As$_2$Na$_2$Th (space group P$\bar{3}$m1); ML-DFT (r2SCAN); hole effective mass: 1.01 m_0
Cl$_8$Ge$_3$Pd (space group C2/m); ML-r2SCAN+U+rVV10; hole effective mass: 2.00 m_0
As$_4$BeGeIn$_2$ (space group I$\bar{4}$2m); ML-r2SCAN+rVV10; hole effective mass: 0.314 m_0
La$_2$Na$_3$O$_{15}$S$_3$Y (space group I4/mmm); ML-DFT (r2SCAN); hole effective mass: 4.4 m_0
BeH$_4$KLi (space group P2$_1$/m); ML-DFT (r2SCAN); hole effective mass: 2.01 m_0
Li4SiS4 (space group P-1); ML-DFT (r2SCAN); hole effective mass: 1.68 m_0
Ge$_4$H$_{30}$C$_{31}$ (space group R3m); ML-r2SCAN+rVV10; hole effective mass: 6.4 m_0
Ba$_6$Ge$_3$S$_2$Se$_6$Te$_4$ (space group P1); ML-r2SCAN+rVV10; hole effective mass: 0.95 m_0
Br$_{15}$I$_{12}$Mn$_2$Se$_3$V$_9$ (space group P$\bar{1}$); ML-r2SCAN+U+rVV10; hole effective mass: 5.5 m_0
BeCrHg$_3$Se$_7$ (space group P6$_3$); ML-DFT (r2SCAN); hole effective mass: 1.05 m_0
K10Na5Pa3Se15 (space group C2/m); ML-r2SCAN+rVV10; hole effective mass: 6.6 m_0
KAg3TiS4 (space group P-43m); ML-DFT (r2SCAN); hole effective mass: 0.78 m_0